# Output of a DFT surrogate for possibly hypothetical materials

Q: What does ML-DFT (r2SCAN) give for a ScB2 contact on 6H-SiC(000-1)?
A: The interface energy per unit area is 0.82 J m-2.